These calculated values have been blurred a little, so none is exact.

In the case of the interface of In0.625Al0.375P with In0.625Ga0.375P (substrate: GaAs(110)), the conduction band offset ΔEc (positive if lower in In0.625Al0.375P) from approximate HSE06 + spin-orbit coupling is -0.2 eV.
Note that the approximate dielectric-dependent hybrid + spin-orbit coupling conduction band offset ΔEc (positive if lower in PbHf0.5Ti0.5O3) for PbHf0.5Ti0.5O3/CaZr0.75Hf0.25O3 on PbHf0.5Ti0.5O3(001) (remark: this method failed a lab check: barrier for electrons) is about 1.56 eV.
For In0.625Al0.25Ga0.125P/GaAs on In0.0625Al0.9375As(001), we find the approximate HSE06 + spin-orbit coupling conduction band offset ΔEc (positive if lower in In0.625Al0.25Ga0.125P) to be -0.52 eV.
Next is the interface of In0.1875Al0.6875Ga0.125N with GaN (substrate: Mg0.3125Zn0.6875O(10−10)), where approximate HSE06 + spin-orbit coupling puts the conduction band offset ΔEc (positive if lower in In0.1875Al0.6875Ga0.125N) at -0.34 eV.
According to approximate HSE06 + spin-orbit coupling, the conduction band offset ΔEc (positive if lower in AlAs) for the interface of AlAs with Al0.75Ga0.25As (substrate: GaAs(001)) equals about -0.02 eV.
With approximate HSE06 + spin-orbit coupling, the conduction band offset ΔEc (positive if lower in In0.1875Al0.8125Sb) for the interface of In0.1875Al0.8125Sb with Al0.9375Ga0.0625Sb (substrate: GaSb(001)) is about -0.22 eV.
Approximate HSE06 + spin-orbit coupling | Si0.21875Ge0.78125/Ge on Ge(001) | conduction band offset ΔEc (positive if lower in Si0.21875Ge0.78125) | about -0.17 eV
Within the approximate HSE06 + spin-orbit coupling approximation, the conduction band offset ΔEc (positive if lower in Si0.5625Ge0.3125Sn0.125) for the interface of Si0.5625Ge0.3125Sn0.125 with Ge (substrate: Ge(001)) takes the value 0.1 eV.
For the interface of CdSe with Hg0.0625Zn0.9375Te (substrate: Hg0.0625Zn0.9375Te(001)), the conduction band offset ΔEc (positive if lower in CdSe) at the approximate HSE06 + spin-orbit coupling level of theory is about 1.16 eV.
The value we adopt for the approximate HSE06 + spin-orbit coupling conduction band offset ΔEc (positive if lower in GaP) of the interface of GaP with AlAs0.4375P0.5625 (substrate: AlP(001)) is about -0.58 eV.
As for the interface of Zn0.5Cd0.5S0.375Se0.625 with Zn0.625Cd0.1875Mg0.1875Se (substrate: GaAs(001)), the conduction band offset ΔEc (positive if lower in Zn0.5Cd0.5S0.375Se0.625) with approximate HSE06 + spin-orbit coupling comes out at about 0.35 eV.
